# Approximate values from a learned model for possibly hypothetical materials (not calculations)

ML-r2SCAN+rVV10 and r2SCAN predicts that Cu2CeNa2S4 in C2/m has an elastic constant (C12) of 25 GPa.
ML-r²SCAN predicts that Mg2CoNi in P4/mmm has an elastic constant (C12) of 40 GPa.
ML-r²SCAN gives Pb4Eu2Rb2I5Br9 in P-3m1 an elastic constant (C12) of 14 GPa.
ML-r²SCAN predicts that TlPt2 in I4/mmm has an elastic constant (C12) of 137 GPa.
ML-r²SCAN predicts that ScHf2InN in P4/mmm has an elastic constant (C12) of 93 GPa.
ML-r²SCAN gives AlK2F5 in P4/mmm an elastic constant (C12) of 16 GPa.
ML-r²SCAN gives Ni5Rh6Mn in Cmmm an elastic constant (C12) of 145 GPa.
ML-r²SCAN predicts that Ca6Sn4Ge6PAu in P-62m has an elastic constant (C12) of 45 GPa.
ML-r2SCAN+U gives Co2Ac3O7 in Cc an elastic constant (C12) of 102 GPa.
ML-r²SCAN predicts that GaRu3Sc2 in R-3m has an elastic constant (C12) of 141 GPa.
ML-r²SCAN gives Ir2Ru3Ho3Si in P-62m an elastic constant (C12) of 137 GPa.
ML-r2SCAN+U gives UAsWO7 in P21/m an elastic constant (C12) of 29 GPa.
ML-r²SCAN gives Pt7Co3Ga37Sc14Y4 in Pmm2 an elastic constant (C12) of 71 GPa.
ML-r2SCAN+U gives CdV2Sb4O14 in P-1 an elastic constant (C12) of 90 GPa.
ML-r²SCAN gives LuYGaSbO7 in C2/c an elastic constant (C12) of 121 GPa.
ML-r²SCAN gives Zn2BiO4 in Fd-3m an elastic constant (C12) of 138 GPa.
ML-r²SCAN predicts that GaNi3 in Cmcm has an elastic constant (C12) of 165 GPa.
ML-r²SCAN predicts that Sr3O2Au in Cmmm has an elastic constant (C12) of 34 GPa.
ML-r²SCAN gives Sc3La4Ge in P4/mmm an elastic constant (C12) of 21 GPa.
ML-r²SCAN gives Ca4Rh2Au5 in P2/m an elastic constant (C12) of 58 GPa.
ML-r²SCAN predicts that TiPCuZn in F-43m has an elastic constant (C12) of 115 GPa.
ML-r²SCAN gives Cr8TlCu3Sb16 in R3m an elastic constant (C12) of 38 GPa.
ML-r²SCAN predicts that Ti3GaN4 in R3m has an elastic constant (C12) of 144 GPa.
ML-r²SCAN predicts that InNiLa3 in C2/m has an elastic constant (C12) of 31 GPa.
ML-r²SCAN predicts that Ba2Pt4InAs3 in P-4m2 has an elastic constant (C12) of 63 GPa.
ML-r²SCAN predicts that MoW2NbB4 in Amm2 has an elastic constant (C12) of 211 GPa.
ML-r2SCAN+rVV10 predicts that Al2MgCaTe2S3 in P3m1 has an elastic constant (C12) of 34 GPa.
ML-r²SCAN gives HfRhPtGa in I-4m2 an elastic constant (C12) of 200 GPa.
ML-r²SCAN predicts that Ag6Mg5Ge in Immm has an elastic constant (C12) of 60 GPa.
ML-r²SCAN predicts that Ir4Ag2Zn9Tm3 in P-62m has an elastic constant (C12) of 104 GPa.
ML-r²SCAN gives Sn2InPd8 in Immm an elastic constant (C12) of 129 GPa.
ML-r²SCAN gives SrNi2S4 in P21/m an elastic constant (C12) of 42 GPa.